Machine-learning estimates, not calculations

Compound; Method; Remark; W_sep [J/m2]
InTe(111)/MgAl2Se4(0001); estimated r²SCAN+rVV10; this method failed a lab check: work of separation; 0.2
hexagonal Co(0001)/Te(10-10); estimated r²SCAN+rVV10; this method failed a lab check: work of separation; 2.01
LaCuO2(01-12)/Sr3As4(110); estimated r²SCAN+rVV10; -; 0.86
Pt3Ge(211)/ScRh3(111); estimated r²SCAN+rVV10; -; 3.88